{"compound": "Mn2RhTi", "space_group": "P4/mmm", "method": "ML-r2SCAN meta-GGA", "least unscreened plasma energy over polarisations [eV]": 3.05}
{"compound": "TlCaLa2Co", "space_group": "P4/mmm", "method": "ML-r2SCAN meta-GGA", "least unscreened plasma energy over polarisations [eV]": 2.82}
{"compound": "FePt12Cu3", "space_group": "P4/mmm", "method": "ML-r2SCAN meta-GGA", "least unscreened plasma energy over polarisations [eV]": 4.90}
{"compound": "TaPt3Zn2", "space_group": "P4/mmm", "method": "ML-r2SCAN meta-GGA", "least unscreened plasma energy over polarisations [eV]": 5.73}